Surrogate-model predictions

- rutile GeO2 [P42/mnm], Sc on Ge's site next to Y on Ge's site: ML-predicted DFT-HSE06 pair binding energy for Sc_Ge⁰ + Y_Ge⁺¹ ⇌ (Sc_Ge–Y_Ge)⁺¹ (positive if bound) 0.99 eV
- bixbyite In₂O₃, V_O-Ni_In: ML-DFT-HSE06 pair binding energy for neutral defects (positive if bound) 2.73 eV
- c-Si, Crᵢ-P_Si: ML-estimated DFT-HSE06 pair binding energy for P_Si⁺¹ + Crᵢ⁰ ⇌ (P_Si–Crᵢ)⁺¹ (positive if bound) 0.13 eV
- hexagonal La₂O₃ [P-3m1], Nᵢ-W_La: estimated DFT-HSE06 pair binding energy for W_La⁰ + Nᵢ⁻¹ ⇌ (W_La–Nᵢ)⁻¹ (positive if bound) 0.96 eV